These calculated values have been blurred a little, so none is exact

crystal; system; functional; remark; result
m-HfO2; 1NN complex of a single Lu atom replacing Hf with N substituting for O; approximate HSE06; "the host may rearrange around Lu_Hf–N_O(+3); the host may rearrange around Lu_Hf–N_O(+2)"; +3/+2 level below the conduction band minimum 4 eV
wurtzite GaN; F atom occupying a N site next to a Li atom occupying a Ga site; approximate HSE06; -; depth of the +1/0 level below the CBM 3.08 eV